Estimates, from a fitted model

# ML-estimated C_11 [GPa]; ML-estimated volume per atom V₀ [Å³]
Ne0.94Tc0.06: 3.5 18.2
Pr2Ti2O7: 300 12.4
Ga₄Si₃: 120 19.4
F₃RbSr: 90 20
CdNi2I6: 46 32